Approximate values from a learned model for materials that may not exist

ML-r2SCAN+rVV10 run on Ru(10-10) contact to ML BiOCl finished: work of separation without relaxation = 0.71 J/m²
ML-r2SCAN+rVV10 run on ZrSiSe contact to ML TiS3 finished: work of separation without relaxation = 0.31 J/m²
ML-r2SCAN+rVV10 run on Pt(100) contact to ML TiS3 finished: work of separation without relaxation = 2.16 J/m²
ML-r2SCAN+rVV10 run on monolayer BiOCl on CuZn(110) finished: work of separation without relaxation = 0.29 J/m²
ML-r2SCAN+rVV10 run on Co(10-10) contact to ML PbI2 finished: work of separation without relaxation = 0.58 J/m²
ML-r2SCAN+rVV10 run on Ni(111) contact to ML WSi2N4 finished: work of separation without relaxation = 0.51 J/m²
ML-r2SCAN+rVV10 run on Y(0001) contact to ML PbI2 finished: work of separation without relaxation = 3.15 J/m²
ML-r2SCAN+rVV10 run on monolayer PtTe2 on Pt(100) finished: work of separation without relaxation = 2.09 J/m²
ML-r2SCAN+rVV10 run on Zn(10-10) contact to ML BiOI finished: work of separation without relaxation = 0.30 J/m²
ML-r2SCAN+rVV10 run on monolayer phosphorene on PtTe2 finished: work of separation without relaxation = 0.33 J/m²
ML-r2SCAN+rVV10 run on monolayer MoSi2N4 on ZrC(100) finished: work of separation without relaxation = 0.39 J/m²
ML-r2SCAN+rVV10 run on ZrN(100) contact to ML MoSe2 finished: work of separation without relaxation = 1.13 J/m²